Neural-network predictions for possibly hypothetical materials:

We ran ML-r²SCAN+rVV10 on lithium yttrium copper selenide (LiY2CuSe4) (P2_1/c) (remark: without LO-TO splitting) and found that its top zone-centre optical mode is 304 cm-1.
When Bi4Ru2C6Se3 (R-3m) is calculated with ML-r²SCAN+rVV10 (remark: without LO-TO splitting), the top zone-centre optical mode is 1535 cm-1.